# Machine-learning estimates for real and hypothetical materials (not calculations)

* NaGaSi in F$\bar{4}$3m: ML-r²SCAN upper limit of the phonon spectrum 335 cm⁻¹
* Li$_{2}$PbGeO$_{4}$ in I$\bar{4}$2m: ML-r²SCAN maximum polar-mode LO frequency ω$_{LO}$ 774 cm⁻¹
* Ta2MoO7 in P1: ML-r2SCAN+U estimated smallest direct band-gap energy E$_{g}$,dir 1.17 eV
* Na$_{4}$CuNi$_{2}$MnF$_{12}$ in Cc: ML-r²SCAN magnetic moment per atom 0.161 μ_B/atom
* Sr$_{2}$Mg$_{3}$Au$_{4}$ in P$\bar{3}$m1: ML-r²SCAN imaginary part of the interband dielectric function at 0.5 eV 81
* Fe$_{2}$Y$_{7}$ in R$\bar{3}$m: ML-r2SCAN+rVV10 magnetic moment per atom 0.003 μ_B/atom
* Sr$_{2}$Ag$_{2}$Al in Fdd2: ML-r²SCAN imaginary part of the interband dielectric function at 0.5 eV 76
* MgWF$_{6}$ in R$\bar{3}$: ML-r2SCAN+U F$_{vib}$(298 K) 16 meV/atom
* LiCdWF8 in I-4: ML-r2SCAN+U F$_{vib}$(298 K) 12 meV/atom
* Ba2ZrSe4 in I4/mmm: ML-r2SCAN+rVV10 and r2SCAN frequency of the strongest IR mode 190 cm⁻¹
* Zr4GeSi7 in I-4m2: ML-r²SCAN dielectric loss factor ε″ at 633 nm wavelength 25.4
* Hf6CuAg in I4/mmm: ML-r²SCAN position of the lowest plasmon resonance 15.9 eV